# Neural-network predictions for known or invented materials

With ML-r2SCAN with hybrid band edges, we obtain for a-Al0.6Sn0.4O1.7/4H-SiC (remark: a learned potential made the glass; this method failed a lab check) an electron barrier of -0.98 eV.

With ML-r2SCAN with hybrid band edges, we obtain for a-Zr0.7Al0.3O1.13N0.48/Si (remark: a learned potential made the glass; this method failed a lab check) an electron barrier of 0.77 eV.

With ML-r2SCAN with hybrid band edges, we obtain for a-Si0.8Tm0.2O1.16N0.5/4H-SiC (remark: a learned potential made the glass; this method failed a lab check; 4f levels left out) an electron barrier of 1.99 eV.

With ML-r2SCAN with hybrid band edges, we obtain for amorphous Si0.9Ho0.1O1.95 on InGaAs2 (remark: a learned potential made the glass; this method failed a lab check; 4f levels left out) an electron barrier of 4.43 eV.

Calculations on a-Si0.8In0.2O1.9/monolayer MoS2 with ML-r2SCAN with hybrid band edges (remark: a learned potential made the glass; this method failed a lab check) yield an electron barrier of 1.44 eV.

Calculations on a-DyGaO3/GaN with ML-r2SCAN with hybrid band edges (remark: a learned potential made the glass; this method failed a lab check; 4f levels left out) yield an electron barrier of 0.96 eV.

Calculations on amorphous Al0.9Sn0.1O1.45 on Ge with ML-r2SCAN with hybrid band edges (remark: a learned potential made the glass; this method failed a lab check) yield an electron barrier of 1.81 eV.

With ML-r2SCAN with hybrid band edges, we obtain for a-Ta0.7Ac0.3O2.2/GaN (remark: a learned potential made the glass; this method failed a lab check) an electron barrier of 1.62 eV.

Calculations on a-Ga2Si2O7/GaN with ML-r2SCAN with hybrid band edges (remark: a learned potential made the glass; this method failed a lab check) yield an electron barrier of 2.03 eV.

Calculations on a-Al0.9Tm0.1O1.5/3C-SiC with ML-r2SCAN with hybrid band edges (remark: a learned potential made the glass; this method failed a lab check; 4f levels left out) yield an electron barrier of 2.55 eV.

With ML-r2SCAN with hybrid band edges, we obtain for a-Ga0.6Be0.4O1.3/GaSb (remark: a learned potential made the glass; this method failed a lab check) an electron barrier of 0.92 eV.

With ML-r2SCAN with hybrid band edges, we obtain for a-Ta0.9La0.1O1.75N0.44/GaN (remark: a learned potential made the glass; this method failed a lab check) an electron barrier of 0.88 eV.

Calculations on a-La0.8Al0.2O1.29N0.14/GaN with ML-r2SCAN with hybrid band edges (remark: a learned potential made the glass; this method failed a lab check) yield an electron barrier of 1.53 eV.

Calculations on a-PbO2/monolayer WSe2 with ML-r2SCAN with hybrid band edges (remark: a learned potential made the glass; this method failed a lab check) yield an electron barrier of 0.23 eV.

With ML-r2SCAN with hybrid band edges, we obtain for a-P0.7Sc0.3O2.2/4H-SiC (remark: a learned potential made the glass; this method failed a lab check) an electron barrier of 3.64 eV.

With ML-r2SCAN with hybrid band edges, we obtain for a-Nb0.9Zr0.1O2.45/3C-SiC (remark: a learned potential made the glass; this method failed a lab check) an electron barrier of 0.76 eV.

Calculations on amorphous B0.7Ti0.3O1.41P0.16 on GaN with ML-r2SCAN with hybrid band edges (remark: a learned potential made the glass; this method failed a lab check) yield an electron barrier of 2.26 eV.

Calculations on a-Dy0.9Zn0.1O1.45/4H-SiC with ML-r2SCAN with hybrid band edges (remark: a learned potential made the glass; this method failed a lab check; 4f levels left out) yield an electron barrier of -0.36 eV.

Calculations on a-Ga0.6Ge0.4O1.7/4H-SiC with ML-r2SCAN with hybrid band edges (remark: a learned potential made the glass; this method failed a lab check) yield an electron barrier of -0.64 eV.

With ML-r2SCAN with hybrid band edges, we obtain for a-Hf0.7Ta0.3O1.31N0.56/4H-SiC (remark: a learned potential made the glass; this method failed a lab check) an electron barrier of -0.11 eV.

Calculations on amorphous Nb0.8Ti0.2O1.46N0.63 on InGaAs2 with ML-r2SCAN with hybrid band edges (remark: a learned potential made the glass; this method failed a lab check) yield an electron barrier of 1.02 eV.

With ML-r2SCAN with hybrid band edges, we obtain for a-Si0.6Ge0.4O2/GaN (remark: a learned potential made the glass; this method failed a lab check) an electron barrier of 2.47 eV.

Calculations on a-Zr0.6Si0.4O2/monolayer MoTe2 with ML-r2SCAN with hybrid band edges (remark: a learned potential made the glass; this method failed a lab check) yield an electron barrier of 1.46 eV.

Calculations on a-Be0.6Ta0.4O1.6/GaAs with ML-r2SCAN with hybrid band edges (remark: a learned potential made the glass; this method failed a lab check) yield an electron barrier of 1.70 eV.

Calculations on a-AlErO3/GaN with ML-r2SCAN with hybrid band edges (remark: a learned potential made the glass; this method failed a lab check; 4f levels left out) yield an electron barrier of 1.93 eV.

Calculations on amorphous Ti0.8Nb0.2O1.8N0.2 on 4H-SiC with ML-r2SCAN with hybrid band edges (remark: a learned potential made the glass; this method failed a lab check) yield an electron barrier of -0.57 eV.

With ML-r2SCAN with hybrid band edges, we obtain for a-Hf0.8Si0.2O2/InP (remark: a learned potential made the glass; this method failed a lab check) an electron barrier of 2.96 eV.

With ML-r2SCAN with hybrid band edges, we obtain for a-YO0.91P0.39/Ga2AsP (remark: a learned potential made the glass; this method failed a lab check) an electron barrier of 0.91 eV.

Calculations on a-Al0.6La0.4O1.5/monolayer WS2 with ML-r2SCAN with hybrid band edges (remark: a learned potential made the glass; this method failed a lab check) yield an electron barrier of 2.86 eV.

Calculations on a-Ti0.9La0.1O1.95/4H-SiC with ML-r2SCAN with hybrid band edges (remark: a learned potential made the glass; this method failed a lab check) yield an electron barrier of -0.40 eV.

With ML-r2SCAN with hybrid band edges, we obtain for a-NiMgO2/Si (remark: a learned potential made the glass; this method failed a lab check) an electron barrier of 1.25 eV.

Calculations on amorphous Sr2Y2O5 on 4H-SiC with ML-r2SCAN with hybrid band edges (remark: a learned potential made the glass; this method failed a lab check) yield an electron barrier of -0.39 eV.